| compound | symmetry | theory | predicted band gap [eV] |
|---|---|---|---|
| AgTe₅ | P1̄ | ML-HSE06 | 0.00 |
| MgHg₃Cd₃O₆(OH)Cl | P3̄m1 | ML-HSE06+D3 | 2.10 |
| K₂CdGeS₄ | I4̄2m | ML-HSE06 | 3.51 |
| CsTaWO₆ | Ima2 | ML-evGW0 | 5.31 |
| CrHBi | R-3m | ML-HSE06 | 0.00 |
| Sr₄SnP₄ | P4₂/nmc | ML-HSE06 | 1.15 |
| Rb3SiF7 | P4/mbm | ML-HSE06 | 7.97 |
| Sc₄CdCo₂O₁₀ | C2/c | ML-G0W0 with spin-orbit coupling | 2.59 |
| CdSc4InO8 | F-43m | ML-HSE06 | 0.00 |
| CsCrF₆ | R3̄m | ML-GW (G0W0@r2SCAN) | 3.58 |
| Fr₂CaMgGa₂F₁₂ | P2 | ML-HSE06 | 8.04 |
| Co₁₃Ni₆Ir₁₁ | C2/m | ML-HSE06 | 0.00 |
| BeMgSeS | Cc | ML-G0W0 with spin-orbit coupling | 4.81 |
| C₂₂H₂₄N₂O₁₈ | P1̄ | ML-HSE06 | 3.63 |
| Al₃VO₆ | C2 | ML-HSE06 | 3.12 |
| InTiO₃ | Cmc2₁ | ML-HSE06 | 2.31 |
| LiLaZr₂N₄ | Cmcm | ML-G0W0 with spin-orbit coupling | 1.08 |
| MgBaS₂ | C2/m | ML-HSEsol | 3.33 |
| Hf6MoAl | Cmmm | ML-HSE06 | 0.00 |
| YCu₂ScTe₄ | P3m1 | ML-HSE06 | 0.86 |
| MgOF2 | C2/m | ML-HSE06 | 5.40 |
| Ca₇Mn₇Si₇Se₂S₂₉ | Ama2 | ML-HSE06 | 1.16 |
| Zn₃Cd₃Sn₃Au₃Se₈S₄ | I4̄ | ML-HSE06 | 0.00 |
| CaTeAuS₄ | Pca2₁ | ML-G0W0 with spin-orbit coupling | 1.12 |